Estimates, from a fitted model

# ML-estimated longitudinal sound velocity [km/s]; ML-estimated mean atomic volume [Å³]; ML-estimated characteristic Debye temperature [K]; ML-estimated shear modulus [gigapascals]
Dy6RuBi2, 3.33 27.2 190 30
Zn2(EuO3)(OH), 5.1 11.66 360 42
W2AlCo, 5.3 13.98 360 110
ScGeTe3, 3.03 29.9 190 17
ReI4, 2.02 36.9 110 7.8
Hf0.06Ga0.94, 3.91 18.05 260 31
Dy2HgTe4, 3.00 33.0 150 17
Tb3B3Mo, 4.95 16.93 340 61